Surrogate-model predictions

Task: estimate the ML-predicted r²SCAN result for Au migration by the interstitial mechanism in BeO (P63mc) (wurtzite, charge -1).
Answer: migration barrier 0.95 eV

Q: What does estimated r²SCAN give for interstitial Ga (Ga_{i}) diffusion in zinc-blende ZnTe (singly negative)?
A: The migration barrier is 0.96 eV.

Q: What does ML-estimated r²SCAN give for interstitial Sb (Sb_{i}) diffusion in zinc-blende AlAs (singly negative)?
A: The migration barrier is 0.96 eV.

Q: What does surrogate HSE06 give for Nb on In's site next to interstitial H in zinc-blende InP (F-43m)?
A: The binding energy of the complex (neutral defects, energy cost of separating the pair) is 0.72 eV.

Task: estimate the estimated HSE06 result for the (Li_{Si} + K_{i}) complex in low quartz (SiO2).
Answer: binding energy of the complex (neutral defects, energy cost of separating the pair) 8.11 eV

Q: What does surrogate HSE06 give for the (Cu_{Ga} + Ge_{Ga}) complex in zinc-blende GaAs (F-43m)?
A: The binding energy of the complex (E_F = E_v + E_g/2, energy cost of separating the pair) is 0.58 eV.

Q: What does ML-predicted HSE06 give for In on Hf's site next to interstitial Hf in monoclinic HfO2 (P21/c)?
A: The binding energy of the complex (E_F = E_v + E_g/2, energy cost of separating the pair) is 1.51 eV.

Task: estimate the estimated HSE06 result for the (Na_{Ga} + Sb_{Ga}) complex in alpha-GaN.
Answer: binding energy of the complex (Na_{Ga}^-1 + Sb_{Ga}^+2 → (Na_{Ga}–Sb_{Ga})^+1, energy cost of separating the pair) 1.16 eV

Q: What does estimated HSE06 give for the (Zn_{Ca} + C_{i}) complex in cubic CaF2?
A: The binding energy of the complex (Zn_{Ca}^0 + C_{i}^+1 → (Zn_{Ca}–C_{i})^+1, energy cost of separating the pair) is 0.97 eV.

Q: What does surrogate HSE06 give for P on Al's site next to interstitial O in α-Al2O3 (R-3c)?
A: The binding energy of the complex (neutral defects, energy cost of separating the pair) is 4.09 eV.

Task: estimate the ML-estimated HSE06 result for the (Sn_{Ge} + V_{Ge}) complex in zinc-blende Si0.5Ge0.5 (F-43m) (an ordered alloy).
Answer: binding energy of the complex (Sn_{Ge}^0 + V_{Ge}^-2 → (Sn_{Ge}–V_{Ge})^-2, energy cost of separating the pair) 0.53 eV

Q: What does surrogate HSE06 give for the (Sr_{Sc} + F_{i}) complex in C-type Sc2O3?
A: The binding energy of the complex (Sr_{Sc}^-1 + F_{i}^-1 → (Sr_{Sc}–F_{i})^-2, energy cost of separating the pair) is 0.28 eV.

Task: estimate the surrogate HSE06 result for the (P_{Zr} + Sc_{Zr}) complex in baddeleyite (ZrO2).
Answer: binding energy of the complex (E_F = E_v + E_g/2, energy cost of separating the pair) 0.4 eV

Task: estimate the estimated HSE06 result for the (Ge_{Al} + C_{i}) complex in w-AlN.
Answer: binding energy of the complex (Ge_{Al}^+1 + C_{i}^0 → (Ge_{Al}–C_{i})^+1, energy cost of separating the pair) 0.23 eV

Q: What does estimated HSE06 give for Cd on Y's site next to Zn on Y's site in cubic Y2O3 (Ia-3)?
A: The binding energy of the complex (E_F = E_v + E_g/2, energy cost of separating the pair) is 0.02 eV.

Q: What does surrogate HSE06 give for the (N_{O} + Cr_{i}) complex in rhombohedral AlLaO3?
A: The binding energy of the complex (neutral defects, energy cost of separating the pair) is 2.8 eV.

Q: What does estimated HSE06 give for the (Sb_{W} + V_{Se}) complex in 2H-WSe2?
A: The binding energy of the complex (E_F = E_v + E_g/2, energy cost of separating the pair) is 0.35 eV.

Task: estimate the ML-predicted HSE06 result for the (P_{Sn} + Sn_{i}) complex in rutile SnO2 (P4_2/mnm).
Answer: binding energy of the complex (P_{Sn}^+1 + Sn_{i}^+4 → (P_{Sn}–Sn_{i})^+5, energy cost of separating the pair) -0.28 eV

Q: What does estimated HSE06 give for the (Br_{O} + F_{O}) complex in cuprite (Cu2O)?
A: The binding energy of the complex (Br_{O}^-1 + F_{O}^-1 → (Br_{O}–F_{O})^-2, energy cost of separating the pair) is -0.1 eV.

Q: What does estimated r²SCAN give for diffusion of Co-site Be via Co vacancies in hcp Co?
A: The migration barrier is 0.64 eV.

Q: What does ML-predicted HSE06 give for the (Mg_{B} + Zr_{B}) complex in c-BN?
A: The binding energy of the complex (Mg_{B}^0 + Zr_{B}^+1 → (Mg_{B}–Zr_{B})^+1, energy cost of separating the pair) is 0.71 eV.

Q: What does ML-estimated HSE06 give for the (Lu_{Si} + Sc_{Hf}) complex in HfSiO4 (I4_1/amd)?
A: The binding energy of the complex (neutral defects, energy cost of separating the pair) is 0.91 eV.

Q: What does estimated HSE06 give for the (Zn_{C} + Cl_{i}) complex in diamond (C) (remark: shallow levels aren't counted)?
A: The (+1/0) CTL above the VBM is 1.38 eV.

Q: What does estimated HSE06 give for the (Mn_{Ti} + Si_{Ti}) complex in anatase (TiO2)?
A: The binding energy of the complex (Mn_{Ti}^-1 + Si_{Ti}^0 → (Mn_{Ti}–Si_{Ti})^-1, energy cost of separating the pair) is 0.07 eV.

Task: estimate the ML-HSE06 result for the (Ba_{Hf} + Zn_{Hf}) complex in ordered Hf0.5Zr0.5O2 (Pc) (an ordered alloy) (remark: shallow levels aren't counted).
Answer: (0/-1) CTL above the VBM 1.2 eV

Q: What does ML-estimated HSE06 give for C on Si's site next to Zr on Si's site in beta-Si3N4 (P63/m) (remark: shallow levels aren't counted)?
A: The (+1/0) CTL above the VBM is 0.74 eV.

Task: estimate the ML-estimated r²SCAN result for diffusion of C-site Bi via C vacancies in 3C-SiC (doubly positive).
Answer: migration barrier 7.15 eV

Q: What does estimated r²SCAN give for diffusion of Au-site Ge via Au vacancies in fcc Au?
A: The migration barrier is 0.3 eV.

Task: estimate the estimated r²SCAN result for interstitial Cl (Cl_{i}) diffusion in bulk 2H-MoS2 (singly positive).
Answer: migration barrier 0.69 eV

Q: What does ML-estimated HSE06 give for the (Cl_{O} + Li_{i}) complex in beta-Ga2O3 (C2/m)?
A: The binding energy of the complex (neutral defects, energy cost of separating the pair) is -0.35 eV.

Q: What does ML-estimated r²SCAN give for I migration by the vacancy mechanism in TaC (Fm-3m) (rock-salt, on C's site, paired with a vacancy of C)?
A: The migration barrier is 3.95 eV.

Q: What does estimated HSE06 give for the (W_{Zn} + C_{i}) complex in zinc-blende ZnS (remark: shallow levels aren't counted)?
A: The (+2/+1) CTL above the VBM is 1.01 eV.